crystal	space group	method	magnetisation [T]
PtRuNiHf	Pmmm, orthorhombic	ML-DFT-r2SCAN	0.157
Co2MgN2	C2/m, monoclinic	ML-DFT-r2SCAN	0.000
RuMn2O6	P4_2/mnm, tetragonal	ML-DFT-r2SCAN	0.210
Cr2Sr3O6	C2/m, monoclinic	ML-r2SCAN+U	0.001